Estimated by a model fitted to DFT

Ga(010) on B-ended MgB2(10−14) (aluminium diboride structure) / surrogate r2SCAN+rVV10 (remark: this method has passed no lab check, and failed one on pairs that react) / reversible work per unit area to separate the interface into two free surfaces 1.76 J m⁻²